Surrogate-model predictions

When the Sr(101̄0) [P6₃/mmc]/Al(111) [Fm3̄m] interface is calculated with ML-r²SCAN+rVV10, the work per unit area to separate the interface into two free surfaces is 1.42 J/m2.
We ran ML-r²SCAN+rVV10 on the FeAl₆(111) [Cmcm]/Fe(110) [Im3̄m] interface and found that its work per unit area to separate the interface into two free surfaces is 3.98 J/m2.
When P6/mmm TaB2(10-12) on I4/mcm Cr5B3(112) is calculated with ML-r²SCAN+rVV10, the work per unit area to separate the interface into two free surfaces is 4.92 J/m2.
When the KPrTe₂(0001) [R3̄m]/Sr₂NI(101̄4) [R3̄m] interface is calculated with ML-r²SCAN+rVV10, the work per unit area to separate the interface into two free surfaces is 0.37 J/m2.
When the Pd₃B(010) [Pnma]/CeO₂(110) [Fm3̄m] interface is calculated with ML-r²SCAN+rVV10 (remark: this method failed a lab check: work of separation), the work per unit area to separate the interface into two free surfaces is 1.38 J/m2.
When the LaNi₂(100) [Fd3̄m]/Ra(110) [Im3̄m] interface is calculated with ML-r²SCAN+rVV10, the work per unit area to separate the interface into two free surfaces is 1.31 J/m2.
We ran ML-r²SCAN+rVV10 on the PtCoO₂(0001) [R3̄m]/ScSi(010) [Cmcm] interface and found that its work per unit area to separate the interface into two free surfaces is 5.12 J/m2.
When Im-3m Na(110) on Fd-3m LiGa(110) is calculated with ML-r²SCAN+rVV10, the work per unit area to separate the interface into two free surfaces is 0.83 J/m2.